Predictions of a model fitted to DFT for possibly hypothetical materials.

When orthorhombic In3SiCN3 [Pmn21] is calculated with ML-r2SCAN+rVV10, the B0 is 166 GPa. When monoclinic MgBe3Se3S [Pm] is calculated with ML-r²SCAN, the ion-clamped dielectric constant (r²SCAN) is 5.1. We ran ML-r²SCAN on a single molybdenum impurity atom in fcc palladium and found that its dissolution energy from the elemental solute is -0.7 eV. We ran ML-r²SCAN on the (Ge_Ni + Ni_Ge) defect complex in orthorhombic LaNiGe4 [Cmcm] (charge: 0) and found that its formation energy of a close antisite pair is 1.3 eV. When orthorhombic ZnInPbN3 [Pnnm] is calculated with ML-r²SCAN, the predicted band-gap energy is 0.0 eV. When CsRa2Al2F11 [I4/mmm] is calculated with ML-r²SCAN, the mh* is 10 m_e. We ran ML-HSE06 + spin-orbit coupling on the junction between ZnMgTe (Zn fraction 0.625) and In0.4375Al0.5625As0.4375Sb0.5625, strained to GaSb (001) (remark: this method failed a lab check) and found that its electron barrier from the first layer into the second layer is -0.6 eV. When Ba2AgAu2 [C2/m] is calculated with ML-r²SCAN, the ΔEf is -0.6 eV/atom. When orthorhombic Zr6AlCoRe6Si7Sn [Amm2] is calculated with ML-r²SCAN, the plasma frequency is 1.8 eV. When an orthorhombic Ti2GeO5(2 1 0) slab [Pnma] (from the bulk band edges) is calculated with ML-r²SCAN, the ionization potential (IP) is 6.0 eV. When amorphous Ga2O3/In2O3-doped SnO2 (13.5 mol% Ga2O3 and 4.1 mol% In2O3) is calculated with ML-r²SCAN (remark: a learned potential made the glass), the static relative permittivity is 14. We ran ML-r²SCAN on orthorhombic Na2Mg2Al(PO4)3 [Ibca] and found that its predicted band-gap energy is 6.0 eV. We ran ML-r2SCAN+rVV10 on CsC4O3SF9 [P-4] and found that its ΔEf is -1.6 eV/atom. When monoclinic NaLiCa2AgI7 [Cm] is calculated with ML-HSE06, the predicted band-gap energy is 4.2 eV. We ran ML-r2SCAN+rVV10 on trigonal NiGe2Sb2 [P3m1] and found that its predicted band-gap energy is 0.0 eV. We ran ML-r2SCAN+rVV10 on bilayer InTe (remark: this method failed a lab check) and found that its reversible work of separation per unit interface area is 0.23 J m-2.